crystalline TaScN2 on amorphous HfO2 by ML-r2SCAN (remark: a learned potential made the glass) -> unrelaxed work of separation 2.1 J/m²
a-HfSiO4 covered by crystalline Ta3HfN4, with 7 interfacial O atoms per nm² by ML-r2SCAN (remark: a learned potential made the glass) -> unrelaxed work of separation 3.1 J/m²
a-ZrO2 covered by crystalline Nb3ZrN4 by ML-r2SCAN (remark: a learned potential made the glass) -> unrelaxed work of separation 2.3 J/m²
a-HfSiO4 covered by crystalline Ti, with 2 interfacial O atoms per nm² by ML-r2SCAN (remark: a learned potential made the glass) -> unrelaxed work of separation 3.2 J/m²
a-HfO2 covered by AuNi by ML-r2SCAN (remark: a learned potential made the glass) -> unrelaxed work of separation 1.1 J/m²
a-ZrO2 covered by Co3Rh by ML-r2SCAN (remark: a learned potential made the glass) -> unrelaxed work of separation 1.9 J/m²
a-HfSiO4 covered by Pt3V by ML-r2SCAN (remark: a learned potential made the glass) -> unrelaxed work of separation 1.1 J/m²
a-ZrO2 covered by crystalline V3InN4, with 4.5 interfacial O atoms per nm² by ML-r2SCAN (remark: a learned potential made the glass) -> unrelaxed work of separation 3.8 J/m²
Os3Ir on amorphous HfO2 with 2 O/nm² between them by ML-r2SCAN (remark: a learned potential made the glass) -> unrelaxed work of separation 2.1 J/m²
CdOs on amorphous HfO2 by ML-r2SCAN (remark: a learned potential made the glass) -> unrelaxed work of separation 0.7 J/m²
a-ZrO2 covered by Mn3W by ML-r2SCAN (remark: a learned potential made the glass) -> unrelaxed work of separation 3.0 J/m²
a-SiO2 covered by Ni3Ta by ML-r2SCAN (remark: a learned potential made the glass) -> unrelaxed work of separation 0.9 J/m²